Surrogate-model predictions for known or invented materials (not first-principles results).

Within ML-r2SCAN+rVV10, triclinic C13H15NO3(10-1) (space group P-1, triclinic) is found to have an ionization potential of 5.2 eV.
Nb3Be deposited on amorphous HfO2 was studied in ML-r2SCAN (remark: a learned potential made the glass; this method failed a lab check), where its Φm,eff equals 3.7 eV.
Within ML-r2SCAN+rVV10, monolayer SnS2 on 1T-TaSe2 is found to have a work of adhesion W_adh for rigid separation of 0.2 J/m2.
The (100) surface of Y6Sc2N (space group Fm-3m) was studied in ML-r2SCAN, where its WF equals 3.0 eV.